Rough figures, taken from calculations and perturbed at random

Compound & Space group & Case & Theory & Result \\
\hline
wurtzite AlN & P63mc & 1NN complex of the Sc_Al substitutional defect with Zr at a site normally held by Al & approximate HSE06 & 0/-1 charge-state transition energy above the VBM 5.34 eV \\
4H-SiC & P63mc & Si_C substitution beside a C atom occupying a Si site & approximate HSE06 & transition level above valence band (+1/0) 0.43 eV \\